These calculated values have been blurred a little, so none is exact.

With approximate r2SCAN, the barrier to long-range migration in three dimensions for Ta migration by the interstitial mechanism in ZnS (F-43m, zinc-blende, charge +2, unpaired electrons: 3) (remark: If the spin changes on the way, to 1 unpaired electrons, the barrier in r2SCAN could be as low as 1.21 eV; If the spin changes on the way, to 1 unpaired electrons, the barrier in HSE06 could be as low as 1.48 eV) is about 0.97 eV.
What does approximate r2SCAN give for the barrier to long-range migration in three dimensions of H$_{\mathrm{i}}$ migration in corundum alumina (q=-1)? 1.29 eV.
This section concerns diffusion of the Cr$_{\mathrm{Ta}}$-V$_{\mathrm{Ta}}$ complex in WC-type tantalum nitride, whose (0 0 1) in-plane migration barrier in approximate r2SCAN is 3.56 eV.
The predicted highest transition state energy for dopant hopping for As migration by the vacancy mechanism in Si (Fd-3m, diamond-cubic, on Si's site, paired with a vacancy of Si, charge 0, unpaired electrons: 1), using approximate HSE06, is 1.45 eV.
In the approximate r2SCAN description of an AgCo gate electrode on Al$_2$O$_3$ (remark: a learned potential made the glass), the rigid work of separation is about 0.76 J/m².
Approximate r2SCAN puts the energy difference ΔE for Si-site substitution in bulk-like Si, measured from the main interface site for substitutional Zn on Ge or Si sites at the Si/Si$_{0.75}$Ge$_{0.25}$(001) heterointerface (impurity sheet density 1.66×10¹⁴ cm⁻²) (remark: the alloy is an ordered stand-in) at about 0.26 eV.
Based on approximate r2SCAN, the barrier to long-range migration in three dimensions for diffusion of the Sc$_{\mathrm{Zn}}$-V$_{\mathrm{Zn}}$ complex in zinc-blende ZnTe (q=-1) is estimated at about 1.66 eV.
Approximate r2SCAN puts the E(+1/-1) - E$_{VBM}$ for S$_{\mathrm{Ge}}$-F$_{\mathrm{i}}$ in diamond-cubic germanium at about 0.64 eV.
Estimated segregation energy per point defect for a Σ11(113) grain boundary in rhodium with hydrogen occupying interstitial position 1 (approximate LDA (Quantum ESPRESSO, on a learned potential's structure)): -0.18 eV.
As for fluorite-type NiSi$_2$(110) on top of rhombohedral LaAlO$_3$(10-14) (remark: this method failed a lab check: work of separation), the interface separation energy with approximate r2SCAN+rVV10 comes out at 1.49 J/m².
Approximate r2SCAN predicts the (0 0 1) in-plane migration barrier for Li$_{\mathrm{i}}$ migration in corundum alumina (q=+1) to be 2.60 eV.
